Machine-learning estimates, not calculations

Compound; Space group; System; Method; Remark; Result
diamond-cubic Ge; Fd-3m; V_Ge-Be_i pair; ML-HSE06; -; charge-neutral pair binding energy 2.59 eV
wurtzite BeO; -; O_Be-Zr_Be complex; surrogate HSE06; -; binding energy of the pair in charge state -5 2.59 eV
crystalline InGaZnO4, with Ga and Zn ordered in rows; -; Al on In's site next to Mg on Zn's site; ML-estimated HSE06; -; binding energy, neutral complex from neutral partners 0.02 eV
In0.5Ga0.5As, with In and Ga in alternate (001) planes (the real alloy is mostly random); -; Ru in interstitial configuration, q = +2; surrogate r2SCAN; -; rate-limiting migration barrier 0.88 eV
h-BN; -; nearest-neighbor pair of P on the B site and B on the N site; ML-HSE06; -; binding energy when E_F lies at the valence band's top 1.02 eV
wurtzite GaN; -; Y occupying one Ga site in the first coordination shell of the As_N substitutional defect; ML-predicted HSE06; shallow levels aren't counted; transition level above valence band (+2/+1) 0.12 eV
ZrO2; P42/nmc; Mo migration by the interstitial mechanism, tetragonal, charge +2; ML-estimated r2SCAN; -; migration enthalpy 2.14 eV
bixbyite In2O3; -; As on O's site next to interstitial F; ML-predicted HSE06; shallow levels aren't counted; +4/+2 charge-state transition energy above the VBM 1.41 eV